Machine-learning estimates (not simulated directly)

When Ac2SnAt2 (R-3m) is calculated with ML-r²SCAN+rVV10, the effective mass (holes) is 1.3 m_e. We ran ML-r2SCAN meta-GGA on BiNaSi2O6 (C2/c, no. 15) and found that its ΔHf is -2.5 eV per atom. We ran ML-r2SCAN meta-GGA on a-HfSiO4 with an AgPt overlayer (remark: a learned potential made the glass) and found that its unrelaxed work of separation is 0.5 J/m². When La(111)/V-ended 211 MAX-type V2AlC(0001) is calculated with ML-r²SCAN+rVV10 (remark: this method failed a lab check), the work of interfacial separation per unit area is 3.0 J/m². When Sc3BiSe6 (Pnma, no. 62) is calculated with ML-HSE06 hybrid DFT, the predicted VBM–CBM gap is 2.0 eV. We ran ML-r2SCAN meta-GGA on BiAu17Ag9 (Imm2, no. 44) and found that its predicted VBM–CBM gap is 0.0 eV. When a (120) slab of Sn2Ba3Ge2Se7 (I-4, no. 82) (from the bulk band edges) is calculated with ML-r²SCAN+rVV10, the ionization energy is 4.1 eV. We ran ML-r2SCAN meta-GGA on MgGa2TiN4 (Pc) and found that its rigidity modulus is 81 GPa. When Nb2AlC on GaN(000-1) is calculated with ML-r²SCAN with HSE06 band edges (remark: this method failed a lab check), the n-type SBH is 0.9 eV. When HfCu4Se4 (I-42m, no. 121) is calculated with ML-r²SCAN+rVV10, the predicted VBM–CBM gap is 1.6 eV. When TiZr4N (P2/m, no. 10) is calculated with ML-r2SCAN meta-GGA, the compression modulus is 117 GPa. When amorphous Ba85Ta15 oxynitride with 13% N is calculated with ML-r²SCAN+rVV10 (remark: a learned potential made the glass), the formation energy is -2.7 eV per atom. When an amorphous SiO2/HfO2 stack with an oxide layer whose cations are 75% protactinium and 25% rubidium is calculated with ML-r2SCAN meta-GGA (remark: a learned potential made the glass; this method failed a lab check; the HfO2 is largely crystalline), the shift in threshold voltage is -0.60 V. We ran ML-r2SCAN meta-GGA on CdCl2 (I41/acd, no. 142) and found that its effective mass (holes) is 3 m_e. When Lu on amorphous HfO2 is calculated with ML-r2SCAN meta-GGA (remark: a learned potential made the glass), the unrelaxed work of separation is 4.5 J/m². We ran ML-r²SCAN+rVV10 with HSE06 band edges on P63/mmc Re(0001) on Pnma SrCaGe(001) (remark: this method failed a lab check) and found that its n-type SBH is 0.5 eV.